Wherever a method is named below, the value is a machine-learned estimate of what it would give, not a calculation or measurement. Some random noise has been added.

If ML-HSE06 is used for the 1NN complex of the Au_i defect with the Ni-on-Ge substitution in SiGe, ordered as zinc blende (the real alloy is random), the resulting neutral-pair binding energy (positive when the pair is more stable than its separate neutral parts) is 2.17 eV.
For Ge containing Au on the Ge sublattice and interstitial Fe as nearest neighbours (remark: all defects neutral), ML-HSE06 gives the defect-defect binding energy as 1.1 eV.
We consider a cluster of one Se and three As substituted next to a vacancy in Si (remark: all defects neutral), for which the ML-HSE06 total binding energy is about 8.64 eV.
Q: What is the ML-HSE06 binding energy (neutral pair relative to its separate neutral parts, positive if bound) for an interstitial Ru atom and the Co_Si substitutional defect side by side in SiGe, ordered as zinc blende (the real alloy is random)? A: about 1.9 eV.
